Estimates from a network trained on simulations for known or invented materials (not simulated directly).

Be2MgTe3 [Fdd2, #43], Mg_i center, Δμ at the growth limit of lowest defect ΔHf by ML-r2SCAN with HSE06 band edges (remark: further charges may be stable) => formation energy E_f of the defect with charge 0 for a Fermi level at the top of the valence band 3.7 eV
Cl9Cs5Nb2S4 [Immm, #71], I_Cl center, Δμ at the growth limit of lowest defect ΔHf by ML-r2SCAN+rVV10 with HSE06 band edges (remark: further charges may be stable) => formation energy E_f of the defect with charge 0 for a Fermi level at the top of the valence band 0.5 eV
La2O13Ti5 [Pba2, #32], As_O center, Δμ at the growth limit of lowest defect ΔHf by ML-r2SCAN with HSE06 band edges (remark: further charges may be stable) => formation energy E_f of the defect with charge 0 for a Fermi level at the top of the valence band 2.6 eV
Hg3MgTe4 [P-43m, #215], Li_Mg center, Δμ at the growth limit of lowest defect ΔHf by ML-r2SCAN+rVV10 with HSE06 band edges (remark: further charges may be stable) => formation energy E_f of the defect with charge 0 for a Fermi level at the top of the valence band 0.7 eV
CdZn4Se4S [Imm2], Al on Zn's site, in the growth that favours it most by ML-r2SCAN with HSE06 band edges (remark: further charges may be stable) => formation energy E_f of the defect with charge 0 for a Fermi level at the top of the valence band 0.9 eV
O2Zr [P42/nmc, #137], Nb_Zr center, Δμ at the growth limit of lowest defect ΔHf by ML-r2SCAN with HSE06 band edges (remark: further charges may be stable) => formation energy E_f of the defect with charge 0 for a Fermi level at the top of the valence band 1.2 eV
BBaF2GaO3 [P63/m, #176], N_O center, Δμ at the growth limit of lowest defect ΔHf by ML-r2SCAN with HSE06 band edges (remark: further charges may be stable) => formation energy E_f of the defect with charge 0 for a Fermi level at the top of the valence band 2.8 eV
Cu2Ga2S3Te [C2, #5], Cl_S center, Δμ at the growth limit of lowest defect ΔHf by ML-r2SCAN with HSE06 band edges (remark: further charges may be stable) => formation energy E_f of the defect with charge 0 for a Fermi level at the top of the valence band 1.7 eV
HgS4Zn3 [P-43m, #215], S_Hg center, Δμ at the growth limit of lowest defect ΔHf by ML-r2SCAN with HSE06 band edges (remark: further charges may be stable) => formation energy E_f of the defect with charge 0 for a Fermi level at the top of the valence band 2.1 eV
AsGa [F-43m, #216], As_Ga center, Δμ at the growth limit of lowest defect ΔHf by ML-r2SCAN+rVV10 with HSE06 band edges (remark: further charges may be stable) => formation energy E_f of the defect with charge 0 for a Fermi level at the top of the valence band 1.6 eV
GaP [P63mc, #186], Pr_Ga center, Δμ at the growth limit of lowest defect ΔHf by ML-r2SCAN with HSE06 band edges (remark: further charges may be stable) => formation energy E_f of the defect with charge 0 for a Fermi level at the top of the valence band 2.6 eV
RbLi2Ho(PO4)2 [P-3m1], Li on Rb's site, in the growth that favours it most by ML-r2SCAN with HSE06 band edges (remark: further charges may be stable) => formation energy E_f of the defect with charge 0 for a Fermi level at the top of the valence band 0.9 eV
ErPO4 [I41/amd], Mn on Er's site, in the growth that favours it most by ML-r2SCAN with HSE06 band edges (remark: further charges may be stable) => formation energy E_f of the defect with charge 0 for a Fermi level at the top of the valence band 1.8 eV
Al2BaGdRaTe8Y [P21/c, #14], K_Ba center, Δμ at the growth limit of lowest defect ΔHf by ML-r2SCAN+rVV10 with HSE06 band edges (remark: further charges may be stable) => formation energy E_f of the defect with charge 0 for a Fermi level at the top of the valence band 0.6 eV
Bi3InS6 [R3], Zr on Bi's site, in the growth that favours it most by ML-r2SCAN with HSE06 band edges (remark: further charges may be stable) => formation energy E_f of the defect with charge 0 for a Fermi level at the top of the valence band 0.9 eV
S3SeSi2 [Cm, #8], Ni_Si center, Δμ at the growth limit of lowest defect ΔHf by ML-r2SCAN+rVV10 with HSE06 band edges (remark: further charges may be stable) => formation energy E_f of the defect with charge 0 for a Fermi level at the top of the valence band 2.5 eV